Values estimated by a neural network for materials that may not exist (not simulated directly).

According to ML-DFT (r2SCAN), tetragonal K$_6$Rb$_2$BaO$_6$ (001) (space group P$\bar{4}$m2) has a surface energy per unit area of 0.25 J m⁻².